A fitted model's guesses for real and hypothetical materials (not first-principles results).

ML-r2SCAN+rVV10 with HSE06 band edges run on Ba2MgBiSb (Cmc21, #36), La_{Ba}, Δμ at the growth limit of lowest defect ΔHf (remark: further charges may be stable) finished: defect formation enthalpy with the Fermi energy at midgap = 0.05 eV
ML-HSE06+SOC run on In0.3125Al0.6875As0.875Sb0.125/In0.9375Al0.0625As0.3125P0.6875 heterostructure on a (001) In0.375Al0.625As substrate (remark: this method failed a lab check) finished: conduction band discontinuity ΔEc (positive if higher in the second layer) = -0.56 eV
ML-r2SCAN run on face-centered cubic palladium, dilute-limit Ru incorporation finished: heat of solution with respect to the pure elemental solute = 0.49 eV
an ML model of the study of adsorption in HSE06+D4 (starting from r2SCAN+rVV10's structures) run on Ba2PtGaN (P21/m, #11), (103) surface finished: H adsorption energy (HSE06+D4) = -0.75 eV